# Output of a DFT surrogate (not calculations)

ML-DFT (r2SCAN) gives amorphous In64Sn25Ge11 oxide (remark: a learned potential made the glass) a low-frequency dielectric constant of 15.1.

ML-DFT (r2SCAN) predicts that glassy 81.4BaO–13Nb$_2$O$_5$–5.6ZrO$_2$ (mol%) (remark: a learned potential made the glass) has a low-frequency dielectric constant of 16.5.

ML-DFT (r2SCAN) gives amorphous Hf93Ir7 oxide (remark: a learned potential made the glass) a low-frequency dielectric constant of 19.2.

ML-DFT (r2SCAN) gives amorphous Sc33Ti25Ta24Nb18 oxide (remark: a learned potential made the glass) a low-frequency dielectric constant of 23.0.

ML-DFT (r2SCAN) gives glassy Y$_{0.77}$Zr$_{0.12}$B$_{0.11}$O$_{1.096}$N$_{0.309}$ (remark: a learned potential made the glass) a low-frequency dielectric constant of 19.5.

ML-DFT (r2SCAN) predicts that amorphous Ge48Te19S21Se12 (remark: a learned potential made the glass) has a low-frequency dielectric constant of 22.1.

ML-DFT (r2SCAN) predicts that glassy Ge$_{14}$Ag$_{13}$In$_{58}$S$_{15}$ (remark: a learned potential made the glass) has a low-frequency dielectric constant of 27.8.

ML-DFT (r2SCAN) gives glassy Ge$_{36}$Ag$_9$Sb$_8$S$_{47}$ (remark: a learned potential made the glass) a low-frequency dielectric constant of 19.0.

ML-DFT (r2SCAN) gives glassy Si$_{0.83}$Ca$_{0.17}$O$_{1.012}$N$_{0.545}$ (remark: a learned potential made the glass) a low-frequency dielectric constant of 7.22.

ML-DFT (r2SCAN) gives amorphous Al31Zr25Ga22Zn22 oxide (remark: a learned potential made the glass) a low-frequency dielectric constant of 13.7.

ML-DFT (r2SCAN) gives amorphous In17Se67S16 (remark: a learned potential made the glass) a low-frequency dielectric constant of 12.8.

ML-DFT (r2SCAN) gives amorphous Ge51Cr49 oxide (remark: a learned potential made the glass) a low-frequency dielectric constant of 8.2.

ML-DFT (r2SCAN) predicts that glassy Zn$_{0.46}$Ge$_{0.35}$La$_{0.19}$O$_{0.457}$N$_{0.658}$ (remark: a learned potential made the glass) has a low-frequency dielectric constant of 16.4.

ML-DFT (r2SCAN) gives glassy Al$_{0.41}$Hf$_{0.36}$Zr$_{0.23}$O$_{1.197}$N$_{0.399}$ (remark: a learned potential made the glass) a low-frequency dielectric constant of 17.9.

ML-DFT (r2SCAN) gives glassy 60.1SiO$_2$–21Y$_2$O$_3$–18.9La$_2$O$_3$ (mol%) (remark: a learned potential made the glass) a low-frequency dielectric constant of 13.8.

ML-DFT (r2SCAN) predicts that glassy 63.8ZrO$_2$–29.8TiO$_2$–6.4Ta$_2$O$_5$ (mol%) (remark: a learned potential made the glass) has a low-frequency dielectric constant of 24.6.

ML-DFT (r2SCAN) gives glassy 57.7SiO$_2$–28.2Al$_2$O$_3$–14.1MgO (mol%) (remark: a learned potential made the glass) a low-frequency dielectric constant of 6.19.

ML-DFT (r2SCAN) gives glassy Te$_{32}$Hf$_{12}$Ag$_3$Se$_{53}$ (remark: a learned potential made the glass) a low-frequency dielectric constant of 23.1.

ML-DFT (r2SCAN) predicts that amorphous Ga37Ge32Se31 (remark: a learned potential made the glass) has a low-frequency dielectric constant of 17.0.

ML-DFT (r2SCAN) predicts that amorphous Hf43B30Ba27 oxide (remark: a learned potential made the glass) has a low-frequency dielectric constant of 12.6.

ML-DFT (r2SCAN) predicts that glassy 67.1TiO$_2$–22Nb$_2$O$_5$–11ZrO$_2$ (mol%) (remark: a learned potential made the glass) has a low-frequency dielectric constant of 28.1.

ML-DFT (r2SCAN) predicts that glassy 51Ta$_2$O$_5$–49La$_2$O$_3$ (mol%) (remark: a learned potential made the glass) has a low-frequency dielectric constant of 21.0.

ML-DFT (r2SCAN) predicts that amorphous Zr53Sn30Sb17 oxide (remark: a learned potential made the glass) has a low-frequency dielectric constant of 17.9.

ML-DFT (r2SCAN) predicts that glassy 85Nb$_2$O$_5$–15Bi$_2$O$_3$ (mol%) (remark: a learned potential made the glass) has a low-frequency dielectric constant of 25.6.

ML-DFT (r2SCAN) predicts that glassy 89.5SiO$_2$–5.3B$_2$O$_3$–5.3GeO$_2$ (mol%) (remark: a learned potential made the glass) has a low-frequency dielectric constant of 3.76.

ML-DFT (r2SCAN) predicts that glassy Mg$_{21}$Ga$_{14}$Se$_{65}$ (remark: a learned potential made the glass) has a low-frequency dielectric constant of 11.4.

ML-DFT (r2SCAN) gives amorphous Ta47B36Ti14Pb3 oxide (remark: a learned potential made the glass) a low-frequency dielectric constant of 13.7.

ML-DFT (r2SCAN) gives glassy 55Bi$_2$O$_3$–31Sc$_2$O$_3$–10Y$_2$O$_3$–4Al$_2$O$_3$ (mol%) (remark: a learned potential made the glass) a low-frequency dielectric constant of 22.5.

ML-DFT (r2SCAN) predicts that glassy Si$_{0.44}$B$_{0.36}$Y$_{0.2}$O$_{0.688}$N$_{0.688}$ (remark: a learned potential made the glass) has a low-frequency dielectric constant of 8.8.

ML-DFT (r2SCAN) gives amorphous Hf73Al19Zr8 oxynitride with 26% N (remark: a learned potential made the glass) a low-frequency dielectric constant of 20.5.

ML-DFT (r2SCAN) gives amorphous Mo54Pb22Ti13Si11 oxide (remark: a learned potential made the glass) a low-frequency dielectric constant of 15.2.

ML-DFT (r2SCAN) predicts that glassy As$_{44}$S$_{25}$Se$_{31}$ (remark: a learned potential made the glass) has a low-frequency dielectric constant of 10.2.